1. VPt2/In2AsP(110): ML-r²SCAN with HSE06 band edges (remark: this method failed a lab check) n-type barrier height -0.03 eV
2. ZrNi/silicon(001), with segregated Zr: ML-r²SCAN with HSE06 band edges (remark: this method failed a lab check) n-type barrier height 0.31 eV
3. Mg2Er on α-Ga2O3(11-20): ML-r²SCAN with HSE06 band edges (remark: this method failed a lab check; 4f levels left out) n-type barrier height 0.13 eV
4. LuB2 on Ge(110): ML-r²SCAN with HSE06 band edges (remark: this method failed a lab check) n-type barrier height 0.50 eV
5. ScPd3/AlGaN2(0001): ML-r²SCAN with HSE06 band edges (remark: this method failed a lab check) n-type barrier height 2.18 eV
6. VPt/silicon(110), with segregated Hf: ML-r²SCAN with HSE06 band edges (remark: this method failed a lab check) n-type barrier height 0.57 eV
7. nickel arsenide/SiGe(110): ML-r²SCAN with HSE06 band edges (remark: this method failed a lab check) n-type barrier height 0.69 eV
8. V2B3/In2AsP(001): ML-r²SCAN with HSE06 band edges (remark: this method failed a lab check) n-type barrier height -0.03 eV
9. MoIr/indium arsenide (001): ML-r²SCAN with HSE06 band edges (remark: this method failed a lab check) n-type barrier height -0.31 eV
10. rhodium monoarsenide/gallium nitride (000-1): ML-r²SCAN with HSE06 band edges (remark: this method failed a lab check) n-type barrier height 1.46 eV
11. NiAl on Ge(110): ML-r²SCAN with HSE06 band edges (remark: this method failed a lab check) n-type barrier height 0.48 eV
12. ScPd/silicon(110), with segregated Te: ML-r²SCAN with HSE06 band edges (remark: this method failed a lab check) n-type barrier height 0.27 eV